ML estimates for known or invented materials (not first-principles results):

Formula, Space group, Method, Formation energy [eV/atom]
Hf2TiSnO8, #3, ML-r²SCAN, -3.2